A fitted model's guesses for real and hypothetical materials (not simulated directly).

Q: What does ML-r2SCAN meta-GGA give for Tc in the Cu matrix (T = 750 K)?
A: The grain boundary segregation free energy is -0.29 eV.

Task: estimate the ML-r2SCAN meta-GGA result for V in the Mo matrix (T = 800 K).
Answer: grain boundary segregation free energy -0.01 eV

Q: What does ML-r2SCAN meta-GGA give for H in Cu at 700 K?
A: The grain boundary segregation free energy is -0.20 eV.

Task: estimate the ML-r2SCAN meta-GGA result for H in the Al matrix (T = 550 K).
Answer: grain boundary segregation free energy -0.20 eV

Task: estimate the ML-r2SCAN meta-GGA result for Ta in the Al matrix (T = 800 K).
Answer: grain boundary segregation free energy -0.31 eV

Q: What does ML-r2SCAN meta-GGA give for Rh in the Al matrix (T = 400 K)?
A: The grain boundary segregation free energy is -0.52 eV.

Q: What does ML-r2SCAN meta-GGA give for Al in the Pt matrix (T = 850 K)?
A: The grain boundary segregation free energy is 0.00 eV.

Task: estimate the ML-r2SCAN meta-GGA result for Te in the Ir matrix (T = 400 K).
Answer: grain boundary segregation free energy -1.37 eV

Task: estimate the ML-r2SCAN meta-GGA result for Rh in the Cu matrix (T = 550 K).
Answer: grain boundary segregation free energy -0.13 eV

Q: What does ML-r2SCAN meta-GGA give for Sc in the Al matrix (T = 750 K)?
A: The grain boundary segregation free energy is -0.36 eV.

Task: estimate the ML-r2SCAN meta-GGA result for Ga in the Cu matrix (T = 400 K).
Answer: grain boundary segregation free energy -0.23 eV

Task: estimate the ML-r2SCAN meta-GGA result for Ca in Al at 450 K.
Answer: grain boundary segregation free energy -1.12 eV